Within ML-r²SCAN, Ba2Pd2Sn (C2/c) is found to have an electronic DOS g(EF) of 0.7 per eV per atom.
LaCrN2 (P21/c, #14) was studied in ML-r²SCAN shifted to the HSE06 gap, where its direct optical absorption onset E_onset at 1 μm⁻¹ equals 1.4 eV.
Within ML-r²SCAN, RhPd6Au6 (Immm, #71) is found to have an imaginary part of the interband dielectric function at 1 eV of 43.
Zr4C2BiP (P-6m2) was studied in ML-r²SCAN, where its imaginary part of the interband dielectric function at 1.25 eV equals 29.